ML-r2SCAN gives intermetallic HfZnGa5 (space group P4/mmm) a predicted band gap of 0.00 eV. ML-r2SCAN predicts that Y2SrO2S2 (space group Ibam) has a predicted band gap of 3.21 eV.